Output of a DFT surrogate for real and hypothetical materials

With ML-r2SCAN, we obtain for amorphous Sn45Si22Se33 (remark: a learned potential made the glass) a total dielectric constant (electronic + ionic) of 23.0.
With ML-r2SCAN, we obtain for a neutral Ge vacancy in ZnGa2GeAs4 (Pccm) (Ge-rich) an E_f of 2.44 eV.